| crystal | symmetry | case | theory | remark | result |
|---|---|---|---|---|---|
| TmAgSe2 | P212121 | Mg on Tm's site | ML-HSE06 | further charges may be stable; 4f levels left out | acceptor ionization energy (0/1-) 0.02 eV |
| YKHP₃O₁₀ | No. 2 | - | ML-r2SCAN | - | predicted bandgap energy 6.36 eV |
| amorphous 48.1Al₂O₃–29.6ZrO₂–22.2GeO₂ (mol%) | - | - | ML-r2SCAN | a learned potential made the glass | static relative permittivity 11.2 |
| strontium lead sulfide (Sr₃PbS₄) | No. 47 | copper interstitial | an ML model of the study of a defect (r2SCAN, against HSE06's band edges) | further charges may be stable | ΔHf of the defect at EF = E_VBM + Eg/2 in its most favorable growth limit 1.09 eV |
| ZrCu₂SeS₂ | No. 198 | - | ML-r2SCAN+rVV10 | - | bulk modulus K 75 GPa |
| amorphous 66.7HfO₂–20Al₂O₃–13.3La₂O₃ (mol%) | - | - | ML-r2SCAN+rVV10 | a learned potential made the glass | mass density 7.21 g/cm3 |
| La₄MnAg₁₂Ge₃Ir₃ | No. 119 | (001) surface plane | ML-r2SCAN | - | DFT-r2SCAN adsorption energy of atomic oxygen -0.71 eV |
| N₂₀H₂₀F₆O₄SbS₁₂ | No. 2 | neutral hydrogen vacancy, at the H-rich extreme | ML-r2SCAN+rVV10 | - | formation enthalpy 1.37 eV |
| HgCd2SeS2 | Cmc21 | La on Hg's site | ML-HSE06 | further charges may be stable | (1+/0) thermodynamic transition level above the valence band edge 1.38 eV |
| barium strontium niobium oxide (BaSr₁₂Nb₆O₂₈) | No. 193 | substitutional lithium impurity at the strontium site, at the allowed chemical potentials that minimize its formation energy | ML-r2SCAN with HSE06 band edges | further charges may be stable | defect formation energy at mid-gap 0.41 eV |
| a-B₄₀Cu₂₀Si₂₇Y₁₃ | - | - | ML-r2SCAN | a learned potential made the glass | mass density 4.93 g/cm3 |
| intermetallic Sr₂InBi₅ | No. 8 | - | ML-r2SCAN+rVV10 | - | shear modulus 11.6 GPa |
| VTi₂TaLaN₇ | No. 14 | - | ML-HSE06 | - | predicted bandgap energy 1.69 eV |
| Nb₆C₅/c-BN(001) | - | - | ML-r2SCAN with HSE06 band edges | this method failed a lab check | Schottky barrier to the conduction band 3.01 eV |
| copper indium telluride (Cu₅InTe₄) | No. 1 | (011̄) surface plane | ML-r2SCAN | - | DFT-r2SCAN adsorption energy of atomic hydrogen 0.37 eV |
| Cd₂Sr₂As₂O | No. 5 | arsenic–strontium anti-site defect pair, charge: 0 | ML-r2SCAN+rVV10 | - | ΔE for site exchange of a nearby atom pair 5.05 eV |